# Estimates from a network trained on simulations for real and hypothetical materials (not simulated directly)

| compound | symmetry | functional | result |
|---|---|---|---|
| PdZnAl | I4mm | ML-r²SCAN | elastic constant (C44) 89 GPa |
| HgOsF$_6$ | P-1 | ML-r2SCAN shifted to the HSE06 gap | direct absorption at 589 nm 0 per μm |
| Ta$_3$NbAl$_6$Si$_2$C$_6$ | C2/m | ML-r²SCAN | unscreened plasma energy of free electrons 3.7 eV |
| cubic NiSi$_2$(110)/rhombohedral As(0001) junction | - | ML-r2SCAN+rVV10 | shortest distance across 2.4 Å |